Estimates, from a fitted model

Columns: ML-estimated phononic thermal conductivity [W/(m K)]; ML-estimated highest optical phonon frequency [cm⁻¹]; ML-estimated bulk modulus [GPa]; ML-estimated formation enthalpy [eV/atom]; ML-estimated α_L [10⁻⁶/K]
ZnAs2Se4, 1.29, 282, 25.0, -0.32, 15
RuSb6Yb, 1.37, 213, 73, -0.40, 12
DyTe0.0222Ni0.7178Bi1.76, 1.69, 177, 77, -0.63, 14
Ag2GeMnTe4, 0.66, 236, 39.5, -0.21, 8
SrNi0.84Bi1.89Sb0.15, 1.00, 193, 52, -0.53, 16
NFeSn, 8.0, 582, 120, -0.12, 13
Ga2P6Sr5, 1.99, 352, 53, -1.1, 13
Ag4SSe3Sn, 0.238, 314, 36.8, -0.26, 16
La0.89Fe3.96Cr0.04Sb12.02, 1.47, 253, 91, -0.22, 13
GeSbSe3, 1.07, 320, 35.5, -0.29, 14
CeCuPTe, 2.75, 284, 72, -1.1, 14
La0.9Co1.2Rh2.8Sb12, 2.12, 239, 95, -0.39, 11
CaRhSb2, 2.17, 231, 77, -0.77, 13
BaZn1.88Mg0.12P2, 2.61, 327, 59, -0.8, 14
MoRu2Si (Fm-3m, cubic), 8.4, 312, 277, -0.41, 7.7
Ca0.98Fe3.96Ru0.04Sb12.08, 1.61, 254, 90, -0.19, 14
As2BCs3, 0.57, 910, 13.7, -0.47, 30
OSnTe (F-43m, cubic), 3.17, 512, 39.0, -0.9, 14
Li2SnTe4Zn, 2.43, 340, 28.3, -0.63, 11
Y6TmAgSe11, 1.43, 247, 64, -1.9, 11
As4LiRh6, 3.08, 365, 172, -0.55, 12
P-3m1 LaZn2Sb2, 2.61, 189, 58, -0.63, 14
Nb0.774Ba0.086CoSb, 3.54, 288, 134, -0.39, 10
P7Ru12Zr2, 5.6, 462, 232, -0.73, 9
AlSe3Sn, 1.88, 391, 33.9, -0.70, 12
LuPbPd, 2.93, 168, 98, -0.76, 14
AuIn0.2Al0.8Te2 (I-42d, tetragonal), 0.71, 318, 46.1, -0.36, 8
OsSi3, 10.7, 457, 188, -0.18, 7.9
KSbSc, 2.66, 248, 32.7, -0.75, 22
CrIn2, 2.03, 192, 63, 0.00, 20
Ba2Co7Cu, 3.34, 277, 76, 0.07, 14
La0.7452Te0.0648NiSb, 2.28, 211, 89, -0.9, 14